Machine-learning estimates, not calculations

[ML-estimated DFT-HSE06] θ-aluminum oxide, complex of a Ca-on-Al substitution and an interstitial N atom (Ca_Al–N_i) (remark: shallow levels aren't counted): (+/0) level's depth below the conduction band minimum = 5.26 eV
[ML-estimated DFT-HSE06] tungstenite (tungsten disulphide) (space group P63/mmc, hexagonal), complex of an Ag-on-W substitution and a P-on-W substitution (AgW–PW) (remark: shallow levels aren't counted): (2−/3−) level's depth below the conduction band minimum = 0.11 eV
[ML-predicted DFT-HSE06] β-gallium(III) oxide, complex of a N-on-O substitution and a Nb-on-Ga substitution (NO–NbGa) (remark: shallow levels aren't counted): (3+/+) level's depth below the conduction band minimum = 3.22 eV
[estimated DFT-HSE06] antiferrodistortive STO, complex of a vacant Sr site and an interstitial Mn atom (Va_Sr–Mn_i) (remark: shallow levels aren't counted): (+/0) level's depth below the conduction band minimum = 1.67 eV
[ML-predicted DFT-HSE06] α-quartz silicon dioxide, complex of a Sr-on-Si substitution and a vacant O site (SrSi–VO) (remark: shallow levels aren't counted): (2+/+) level's depth below the conduction band minimum = 6.81 eV
[ML-DFT-HSE06] c-boron arsenide, complex of a Cd-on-B substitution and an interstitial N atom (Cd_B–N_i) (remark: shallow levels aren't counted): (−/2−) level's depth below the conduction band minimum = 0.43 eV
[surrogate DFT-HSE06] sinoite (disilicon dinitride oxide), complex of a F-on-O substitution and a Ge-on-Si substitution (FO–GeSi) (remark: shallow levels aren't counted): (+/−) level's depth below the conduction band minimum = 3.4 eV
[surrogate DFT-HSE06] wurtzite zinc(II) oxide, complex of a Nb-on-Zn substitution and an interstitial N atom (Nb_Zn–N_i) (remark: shallow levels aren't counted): (3+/2+) level's depth below the conduction band minimum = 2.45 eV
[estimated DFT-HSE06] cubic yttria, complex of a Nb-on-Y substitution and an interstitial K atom (Nb_Y–K_i) (remark: shallow levels aren't counted): (+/0) level's depth below the conduction band minimum = 0.29 eV
[surrogate DFT-HSE06] zinc-blende gallium(III) arsenide (space group F-43m, cubic), complex of a Sb-on-Ga substitution and an interstitial Cu atom (Sb_Ga–Cu_i) (remark: shallow levels aren't counted): (3+/+) level's depth below the conduction band minimum = 0.74 eV
[surrogate DFT-HSE06] hexagonal lanthana, complex of a Cl-on-O substitution and a Zr-on-La substitution (ClO–ZrLa) (remark: shallow levels aren't counted): (−/2−) level's depth below the conduction band minimum = 0.19 eV
[ML-estimated DFT-HSE06] HfSiO4 (space group I41/amd), B on Hf's site next to interstitial Be (remark: shallow levels aren't counted): (−/2−) level's depth below the conduction band minimum = 0.86 eV
[surrogate DFT-HSE06] zinc-blende CdTe (space group F-43m), As on Te's site next to interstitial O (remark: shallow levels aren't counted): (0/−) level's depth below the conduction band minimum = 1.05 eV
[estimated DFT-HSE06] C (space group Fd-3m), Te on C's site next to interstitial C (remark: shallow levels aren't counted): (0/−) level's depth below the conduction band minimum = 0.79 eV
[ML-predicted DFT-HSE06] baddeleyite-type hafnia, complex of a Se-on-O substitution and a Ti-on-Hf substitution (SeO–TiHf) (remark: shallow levels aren't counted): (−/2−) level's depth below the conduction band minimum = 0.47 eV
[surrogate DFT-HSE06] wurtzite gallium(III) nitride, complex of a B-on-Ga substitution and a B-on-Ga substitution (BGa–BGa) (remark: shallow levels aren't counted): (+/0) level's depth below the conduction band minimum = 2.6 eV
[surrogate DFT-HSE06] rutile stannic oxide (space group P42/mnm, tetragonal), complex of a vacant Sn site and an interstitial Cl atom (Va_Sn–Cl_i) (remark: shallow levels aren't counted): (2−/3−) level's depth below the conduction band minimum = 0.36 eV